# Properties predicted by machine learning for possibly hypothetical materials (not simulated directly)

| compound | symmetry | method | R (below Eg) |
|---|---|---|---|
| OsNaF₆ | R-3 | ML-HSE06 | 0.0362 |
| Zn₂HgMg₂S₅ | I-4m2 | ML-HSE06 | 0.143 |
| CrMnF₇ | R-3m | ML-r2SCAN+U and HSE06 | 0.0617 |
| InHoO₃ | R3c | ML-HSE06 | 0.107 |
| Al₂Si₂O₇ | C2/m | ML-HSE06 | 0.0628 |
| SmRbGeS₄ | P2₁2₁2₁ | ML-r2SCAN and r2SCAN+rVV10 | 0.129 |
| K2CuVSe2S2 | P-1 | ML-HSE06 | 0.133 |
| PbS₂ | Pa-3 | ML-r2SCAN and r2SCAN+rVV10 | 0.243 |
| YLa₂Rb₃Te₆ | C2/m | ML-r2SCAN and r2SCAN+rVV10 | 0.164 |
| Mg₂La₂O₃Se₂ | I4/mmm | ML-HSE06 | 0.148 |
| Ti₂Sr₃O₇ | I4/mmm | ML-r2SCAN | 0.144 |
| MgSb₂Se₄ | C2/m | ML-r2SCAN and r2SCAN+rVV10 | 0.255 |
| Zn2O(CN2) | P4/nmm | ML-r2SCAN | 0.100 |
| ZrCa₂O₄ | Pna2₁ | ML-HSE06 | 0.098 |
| In(SeO4)(OH) | Pnma | ML-HSE06 | 0.0648 |
| Sn₂Sr₃O₇ | Cmcm | ML-HSE06 | 0.095 |
| MgTh₂CaN₄ | P2₁/c | ML-HSE06 | 0.193 |
| ScNaSe₂ | R-3m | ML-r2SCAN | 0.181 |
| GeCl₂ | P2₁2₁2₁ | ML-HSE06 | 0.108 |
| SrMg2P2 | P-3m1 | ML-PBEsol+U | 0.213 |
| CrF₄ | C2/c | ML-r2SCAN+U+rVV10 and HSE06 | 0.0560 |
| PtMgSr₃O₆ | C2/c | ML-HSE06 | 0.107 |
| LaAlN2 | Pna21 | ML-r2SCAN | 0.182 |
| SnF2 | C2/c | ML-HSE06 | 0.083 |
| NH4Ag3S7 | P-1 | ML-r2SCAN+U+rVV10 and HSE06 | 0.152 |
| C₃H₅LiO₂ | P2₁/c | ML-r2SCAN and r2SCAN+rVV10 | 0.0417 |
| Ba2CdAs16Pd2 | I41/a | ML-HSE06 | 0.308 |
| Ga₂BaCl₈ | P2/c | ML-r2SCAN | 0.0618 |
| CuNi₂P₂O₈ | P-1 | ML-HSE06 | 0.080 |
| InBi₃O₇ | C222₁ | ML-HSE06 | 0.308 |
| CrLi₂F₈ | P-1 | ML-HSE06 | 0.0565 |
| RuFeS₂F₂ | C2/c | ML-HSE06 | 0.200 |